Approximate values: calculated results with some random noise added.

For Feᵢ migration in monoclinic hafnium oxide (q = 0, unpaired electrons: 2), the approximate r²SCAN migration energy in the (1 0 0) plane is about 2.55 eV.
For a system consisting of In₀.₅Al₀.₅P on (001) In₀.₅Ga₀.₅P with Se substitution for P at the interface (sheet concentration of 1.55×10¹⁴ atoms/cm²), the approximate HSE06 impurity transfer energy from bulk In₀.₅Ga₀.₅P to bulk In₀.₅Al₀.₅P is 0.1 eV.
What does approximate r²SCAN give for the upper-bound migration barrier for 3D percolation of Niᵢ migration in ordered zincblende In₀.₅Ga₀.₅As (q = +1, unpaired electrons: 1) (remark: The search reached its limit of time before it had tried every likely hop, so a lower path is likelier than usual)? 0.78 eV.
Modelling Ti on Hf's site next to interstitial N in monoclinic HfO2 (P21/c) (remark: Ti_Hf–N_i(-3) can rearrange into a lower defect; Ti_Hf–N_i can rearrange into a lower defect) with approximate r²SCAN, one finds that the transition level (-1/-3) above E_v is 2.60 eV.
Approximate HSE06 migration barrier for 3D percolation for Bᵢ migration in α-quartz silica (q = -1) (remark: The r2SCAN search in the smaller supercell gave a path whose top lies 0.4 eV above this path's highest saddle in that same cell): 2.75 eV.
Note on the W_Hf–Si_Hf pair in ordered Hf₀.₅Zr₀.₅O₂ (No. 7, ordered alloy phase): complex binding energy for (Si_Hf-W_Hf)⁺¹ from Si_Hf⁰ + W_Hf⁺¹ (positive = bound) with approximate HSE06 is 0.6 eV.
Q: What is the approximate HSE06 interfacial segregation energy (Ge bulk reference) for the Si₀.₅Ge₀.₅/Ge(001) heterojunction with an interfacial Ge or Si atom replaced by Al (sheet concentration of 1.55×10¹⁴ atoms/cm²) (remark: the alloy is an ordered stand-in)? A: about 0.1 eV.
For reference, the approximate r²SCAN E_m along [0 0 1] for Naᵢ migration in gallium nitride (q = +1) is 2.29 eV.
Within approximate HSE06 + SOC, the hole barrier from Si₀.₀₃₁₂₅Ge₀.₉₆₈₇₅ into ZnS₀.₅Te₀.₅ for the junction between SiGe (Ge fraction 0.96875) and ZnSTe (Te fraction 0.5) grown on Ge(110) comes to 0.93 eV.
